Estimates, from a fitted model

Columns: ML-estimated Debye temperature [K]; ML-estimated average atomic volume [Å³]; ML-estimated energy of formation [eV/atom]
NaCdP = 290 21.6 -0.45
OsBi2 = 190 24.4 0.20
GePdZr = 380 16.92 -0.9
AgErTe2 = 180 28.9 -1.0
OsPtLa4 (F-43m) = 160 29.1 -0.53
W2Mn4Dy6N15 = 400 12.73 -1.1
MoAlEu2 = 180 27.1 -0.15
Co3CdC = 420 11.28 0.08
TeO4 = 350 13.43 -0.46
LiZn0.45Ga0.55 = 360 14.97 -0.29
Lu2.59PdCd10.41 (P6_3/mmc) = 200 21.7 -0.31
Fe0.2Pb0.8Se = 160 27.1 -0.46
La3Ni1.95Pt0.05B2N2.9 = 320 14.36 -1.1
GaHfCu2 = 290 14.58 -0.37
TiTaNbSbAs (Im-3m) = 290 18.20 -0.61
Ca0.1Sr0.9Pd3P = 230 17.79 -0.8